Machine-learning estimates, not calculations

crystal; space group; case; functional; remark; result
θ-Al2O3; C2/m; As on O's site next to Ge on Al's site; estimated HSE06; -; binding energy (positive if they attract) (As_O(+2) + Ge_Al(+1) → As_O–Ge_Al(+3)) -0.9 eV
HfO2; Pca21, orthorhombic; Lu_Hf–La_Hf complex; estimated HSE06; shallow levels aren't counted; transition level above valence band (0/-2) 1.09 eV
Si; -; Si_i–Co_i complex; ML-estimated HSE06; shallow levels aren't counted; transition level above valence band (+1/0) 0.56 eV
4H-SiC; -; vanadium at the C position complexed with Al at the Si position; surrogate HSE06; shallow levels aren't counted; transition level above valence band (+1/0) 0.97 eV
wurtzite GaN; P63mc; Li on Ga's site next to Nb on Ga's site; estimated HSE06; -; binding energy (positive if they attract) (between neutral defects) 5.29 eV
BN; F-43m, cubic; vanadium interstitial complexed with S at the N position; surrogate HSE06; -; binding energy (positive if they attract) (S_N(+1) + vanadium_i(+1) → S_N–vanadium_i(+2)) -0.75 eV
α-quartz SiO2; P3221; Hf on Si's site next to Y on Si's site; estimated HSE06; -; binding energy (positive if they attract) (Fermi level at mid-gap) -0.07 eV
bixbyite In2O3; -; Cl_O–Cl_O complex; ML-estimated HSE06; -; binding energy (positive if they attract) (between neutral defects) -0.29 eV